formula  space group  theory  predicted Eg [eV]
Gd2YGa3Si2O10N2  I41/a  ML-r²SCAN  3.40
LiFe2Pd3Al6 intermetallic  P-3m1  ML-r²SCAN  0.00